Machine-learned estimates follow: all values approximate what the named method would give, and none is a calculation or measurement. Some random noise has been added.

According to estimated HSE06, the pairing energy (isolated neutral defects minus neutral pair, positive if bound) for the 1NN complex of substitutional Cl on the Ge site with the Co_i defect in germanium equals 1.7 eV.
Result for the first-neighbour pair formed by a single N interstitial and Co at an interstitial site in monoclinic ZrO2, estimated HSE06 level, binding energy (drop in energy from two distant neutral defects to one neutral pair): 3.9 eV.
Here the defect-pair binding energy (all species neutral, positive for attraction) for a single Mg atom replacing Ge and a single Nb interstitial side by side in germanium is given by estimated HSE06 as 2.12 eV.
When the nearest-neighbour pair of substitutional vanadium on the Ga site and the F-on-N substitution in GaN (P63mc) is treated with estimated HSE06, the pair dissociation energy (energy needed to split the neutral pair into isolated neutral defects) is about 0.4 eV.
With estimated HSE06, the neutral-pair binding energy for O occupying one Si site in the first coordination shell of substitutional Ca on the Si site in Si is about 3.44 eV.
Entry for a film of Ir(001) on rutile-type TiO2(100) with N at a dose of 4.9e14 cm^-2 at the interface (remark: this method failed a lab check: a work of adhesion's change between two substrates): estimated r2SCAN+rVV10 relaxed interfacial work of separation = about 0.9 J/m².
The estimated r2SCAN+rVV10 value of the work of separation for Pt3Sn(111) in contact with wolframite-type InTaO4(010) across an interface containing an amount of H equivalent to 0.80 ML (remark: this method failed a lab check: a work of adhesion's change between two substrates) is 1.3 J/m².
Entry for a single Pt interstitial located at the Si(001)/NiGe (MnP type) boundary (remark: an idealized interface): estimated r2SCAN interface segregation energy (lowest-energy interface site minus semiconductor bulk site) = about -2.1 eV.
For an interface between Ir2Si (Co2Si type) and Si(110) containing a single N interstitial (remark: an idealized interface), we find the estimated r2SCAN interface segregation energy to be about -0.84 eV.
We consider one S atom in an interstitial position and a single Se atom replacing Si on neighbouring sites in SiGe, for which the estimated HSE06 defect binding energy (pair and separate parts all uncharged, positive means bound) is about 1.19 eV.
For the segregation energy per atom (most stable interface position minus a position inside the semiconductor) of the Pt interstitial at an interface site in the amorphous Sn0.6Zn0.4O1.6/Si(001) stack (remark: an idealized interface; a learned potential made the glass), estimated r2SCAN yields -2.26 eV.
For reference, the estimated HSE06 trapping energy (energy released when the neutral cluster binds one more neutral interstitial) for the defect in germanium made by adding one W atom in an interstitial position to the dopant-decorated vacancy As2V is about 2.8 eV.
With estimated HSE06, the neutral-state binding energy for La2O3 (P-3m1) with one Au atom in an interstitial position sitting right next to the Sb-on-O substitution is 1.5 eV.
